ML estimates for real and hypothetical materials

Q: What does ML-r2SCAN+rVV10 give for C15H10RbNO5 (space group P21)?
A: The electron effective mass m* is 9.1 mₑ.